Calculated results with some random noise added

With approximate HSE06, we obtain for C on O's site next to In on Ga's site in beta-Ga2O3 a binding energy for C_O(0) + In_Ga(0) → C_O–In_Ga(0) of 0.07 eV. With approximate HSE06, we obtain for Ca on Hf's site next to interstitial H in monoclinic HfO2 (space group P21/c) (remark: the host may rearrange around Ca_Hf–H_i(+2); the host may rearrange around Ca_Hf(0)) a complex binding energy with E_F at the host's own trapped hole's level of 0.36 eV. With approximate HSE06, we obtain for the first-neighbour pair formed by the Nb-on-Zr substitution and Ga occupying one Zr site in monoclinic ZrO2 a +1/0 charge-state transition energy above the VBM of 0.83 eV.